Surrogate-model predictions

* Sc2O3, As_int, q = -1, bixbyite: ML-predicted r2SCAN hopping barrier for long-range diffusion 1.25 eV
* rutile SnO2 [P42/mnm], Co_i interstitial next to a Na_i interstitial: ML-estimated HSE06 (remark: shallow levels aren't counted) +4/+3 ionization level above the VBM 0.23 eV
* hexagonal La2O3, Nb replacing a La atom next to an O_i interstitial: ML-HSE06 (remark: shallow levels aren't counted) transition level above valence band (+2/0) 1.77 eV
* CaF2, interstitial Hf in the +4 charge state, fluorite-type: surrogate HSE06 migration barrier 3.02 eV
* rutile GeO2 [P42/mnm], nearest-neighbor pair of substitutional In on the Ge sublattice and Be on the Ge site: ML-estimated HSE06 binding energy (Fermi level at mid-gap) -0.56 eV
* InGaZnO4 [P2/m], Ca substituting for Zn paired with Hf on the Ga site, an ordered alloy: estimated HSE06 Fermi-level-dependent binding energy at mid-gap 0.13 eV
* h-BN [P63/mmc], nearest-neighbour configuration of S at a site normally held by N and the Y_B substitutional defect: estimated HSE06 binding energy (positive if they attract) (Fermi level at mid-gap) 0.59 eV
* zinc-blende GaAs [F-43m], N on As's site next to interstitial vanadium (V, which isn't a vacancy): surrogate HSE06 (remark: shallow levels aren't counted) transition level above valence band (+1/0) 0.99 eV
* α-GaN, complex of Y replacing a Ga atom and a vacant Ga site: ML-predicted HSE06 (remark: shallow levels aren't counted) energy of the 0/-1 transition above the valence band top 1.46 eV
* β-Ga2O3 [C2/m], C replacing an O atom paired with K replacing a Ga atom: ML-predicted HSE06 binding energy when E_F lies at the conduction band's bottom -0.94 eV
* alpha-quartz SiO2, Sc on Si's site next to interstitial H: estimated HSE06 (remark: shallow levels aren't counted) CBM-referenced depth of ε(+1/0) 7.26 eV
* 4H-SiC, F on the C sublattice adjacent to the F_C substitutional defect: ML-predicted HSE06 (remark: shallow levels aren't counted) ε(+2/0) referenced to the valence band edge 2.15 eV